Approximate values: calculated results with some random noise added.

Our approximate r2SCAN+rVV10 with HSE06 band edges estimate of the hole barrier from the lower sheet into the upper for monolayer WTeSe stacked on monolayer PbFI (remark: this method failed a lab check: barrier for holes) is -1.61 eV.
Property: work of separation; system: C2/m Al2O3(100) on a Cmcm DyCl3(001) substrate; approximate r2SCAN+rVV10 value: about 0.23 J/m².
We consider Sn(i) migration in hexagonal La2O3 (P-3m1, q = +4), for which the approximate HSE06 migration barrier (within the (0 0 1) plane) is 1.1 eV.
In this work, the transition level above valence band (+1/0) for the Sb(Si)–C(i) pair in Si at the approximate r2SCAN level is about 0.31 eV.
Note that the approximate r2SCAN free energy of segregation to grain boundaries for Si in Ag at 550 K is -0.68 eV.
Modelling 1L WSSe (S side down)/RuAl(110) with approximate r2SCAN+rVV10, one finds that the unrelaxed work of separation is 1.13 J/m².
Here the binding energy (positive if they attract) (between neutral defects) for the Hf(In)–Zr(In) pair in bixbyite In2O3 (Ia-3) is given by approximate HSE06 as -0.60 eV.
Approximate r2SCAN+rVV10 | R-3m GeSb2Te4(0001) on P-3m1 SrZn2As2(0001) | work of separation | about 0.86 J/m²
Approximate r2SCAN+rVV10 with HSE06 band edges | the Cm InGa3N4(010) [wurtzite (11-20)]/I-42m Cu2CdSnS4(001) heterojunction | valence offset (film less substrate) | about -0.42 eV
